ML estimates for materials that may not exist.

Al0.1875Ga0.8125As/In0.375Al0.125Ga0.5P on Ge(001) was studied in ML-HSE06 + spin-orbit coupling (remark: this method failed a lab check), where its hole barrier from Al0.1875Ga0.8125As into In0.375Al0.125Ga0.5P equals 0.39 eV.

a Ga0.8125In0.1875N/Al0.875In0.125N heterostructure on a (10−10) GaN substrate was studied in ML-HSE06 + spin-orbit coupling (remark: this method failed a lab check), where its hole barrier from In0.1875Ga0.8125N into In0.125Al0.875N equals 0.59 eV.

Within ML-HSE06 + spin-orbit coupling, Hg0.3125Cd0.6875S0.125Te0.875/MgTe on In0.75Al0.25Sb(110) (remark: this method failed a lab check) is found to have a hole barrier from Hg0.3125Cd0.6875S0.125Te0.875 into MgTe of 0.82 eV.

a Mg0.375Zn0.625Te/Al0.6875In0.3125As heterostructure on a (001) InP substrate was studied in ML-HSE06 + spin-orbit coupling (remark: this method failed a lab check), where its hole barrier from Zn0.625Mg0.375Te into In0.3125Al0.6875As equals 0.16 eV.

Within ML-HSE06 + spin-orbit coupling, a Ge/In0.3125Al0.3125Ga0.375As heterostructure on a (001) Si0.5Ge0.5 substrate (remark: this method failed a lab check) is found to have a hole barrier from Ge into In0.3125Al0.3125Ga0.375As of 0.63 eV.

Within ML-HSE06 + spin-orbit coupling, an InAs/Al0.8125In0.1875As heterostructure on a (001) In0.625Al0.375As substrate (remark: this method failed a lab check) is found to have a hole barrier from InAs into In0.1875Al0.8125As of 0.40 eV.

Zn0.0625Cd0.9375Se/Al0.1875Ga0.8125As on Zn0.375Cd0.625Se(001) was studied in ML-HSE06 + spin-orbit coupling (remark: this method failed a lab check), where its hole barrier from Zn0.0625Cd0.9375Se into Al0.1875Ga0.8125As equals -0.82 eV.

a Cd0.8125Zn0.1875Se/Al0.0625In0.9375P heterostructure on a (001) CdSe substrate was studied in ML-HSE06 + spin-orbit coupling (remark: this method failed a lab check), where its hole barrier from Zn0.1875Cd0.8125Se into In0.9375Al0.0625P equals -0.44 eV.

Within ML-HSE06 + spin-orbit coupling, an InSb0.0625As0.9375/In0.1875Al0.75Ga0.0625As0.25Sb0.75 heterostructure on a (001) InP substrate (remark: this method failed a lab check) is found to have a hole barrier from InAs0.9375Sb0.0625 into In0.1875Al0.75Ga0.0625As0.25Sb0.75 of -0.19 eV.

a Ga0.75In0.25Sb/InP0.4375As0.5625 heterostructure on a (001) GaSb substrate was studied in ML-HSE06 + spin-orbit coupling (remark: this method failed a lab check), where its hole barrier from In0.25Ga0.75Sb into InAs0.5625P0.4375 equals 0.76 eV.

Within ML-HSE06 + spin-orbit coupling, Si0.4375Ge0.5Sn0.0625/Si0.53125Ge0.46875 on Si(001) (remark: this method failed a lab check) is found to have a hole barrier from Si0.4375Ge0.5Sn0.0625 into Si0.53125Ge0.46875 of 0.26 eV.

Within ML-HSE06 + spin-orbit coupling, AlAs0.9375P0.0625/In0.25Al0.75As0.375P0.625 on AlAs0.9375P0.0625(001) (remark: this method failed a lab check) is found to have a hole barrier from AlAs0.9375P0.0625 into In0.25Al0.75As0.375P0.625 of 0.08 eV.

Within ML-HSE06 + spin-orbit coupling, Cd0.9375Mg0.0625Se0.5625Te0.4375/Hg0.5Mg0.5Se0.625Te0.375 on MgS0.4375Te0.5625(001) (remark: this method failed a lab check) is found to have a hole barrier from Cd0.9375Mg0.0625Se0.5625Te0.4375 into Hg0.5Mg0.5Se0.625Te0.375 of 0.08 eV.

an In0.5625Al0.4375As0.6875Sb0.3125/In0.8125Ga0.1875As0.5Sb0.5 heterostructure on a (001) InAs0.9375Sb0.0625 substrate was studied in ML-HSE06 + spin-orbit coupling (remark: this method failed a lab check), where its hole barrier from In0.5625Al0.4375As0.6875Sb0.3125 into In0.8125Ga0.1875As0.5Sb0.5 equals -0.33 eV.

an InP/InP0.0625As0.9375 heterostructure on a (001) GaP substrate was studied in ML-HSE06 + spin-orbit coupling (remark: this method failed a lab check), where its hole barrier from InP into InAs0.9375P0.0625 equals -0.62 eV.

a GaP0.5625As0.4375/MgSe heterostructure on a (001) InAs0.875P0.125 substrate was studied in ML-HSE06 + spin-orbit coupling (remark: this method failed a lab check), where its hole barrier from GaAs0.4375P0.5625 into MgSe equals 1.78 eV.